Estimates for ideal, clean interfaces

* Zr<sub>5</sub>Si<sub>3</sub>(10-10) with a ScAs(100) overlayer: surrogate r2SCAN+rVV10 work of separation 2.37 J/m²
* Ge<sub>4</sub>As<sub>2</sub>Te<sub>7</sub>(0001) with a WS<sub>2</sub>(0001) overlayer: surrogate r2SCAN+rVV10 work of separation 0.29 J/m²